Learned estimates of DFT results for possibly hypothetical materials:

Q: What does ML-DFT-r2SCAN give for ZrRu$_{8}$Al$_{4}$ intermetallic [I4/mmm, tetragonal]?
A: The shear modulus is 90 GPa.

Task: estimate the ML-DFT-r2SCAN result for BaSr$_{2}$Al$_{2}$Co$_{3}$Pd$_{10}$ [R3m, rhombohedral].
Answer: shear modulus 36.9 GPa

Task: estimate the ML-r²SCAN+rVV10 result for Zn(C10H8P2)(C2O4) [C2].
Answer: shear modulus 6.7 GPa

Task: estimate the ML-DFT-r2SCAN result for CrMoSe$_{2}$I$_{2}$ [P2$_{1}$3, cubic].
Answer: shear modulus 18.2 GPa